## CaMgMnP<sub>2</sub>O<sub>8</sub> in P-1
ML-r2SCAN+U results
elastic constant (C13): 61 GPa

## La4MgTiSnO10 in R3m
ML-r²SCAN results
elastic constant (C13): 73 GPa

## RhNb<sub>2</sub>Ta in Ama2
ML-r²SCAN results
elastic constant (C13): 122 GPa

## Ru<sub>2</sub>LuGa<sub>3</sub>O<sub>9</sub> in P6<sub>3</sub>/mmc
ML-r²SCAN results
elastic constant (C13): 142 GPa

## Tm<sub>6</sub>Eu<sub>3</sub>Ba<sub>2</sub>S<sub>15</sub> in P2/m
ML-r²SCAN results
elastic constant (C13): 38 GPa

## TiHfBr<sub>2</sub>N<sub>2</sub> in Immm
ML-r2SCAN+rVV10 results
elastic constant (C13): 11 GPa

## RhMg<sub>2</sub>Y in Cmcm
ML-r²SCAN results
elastic constant (C13): 56 GPa

## Hf8Cr2Co in C2/m
ML-r²SCAN results
elastic constant (C13): 68 GPa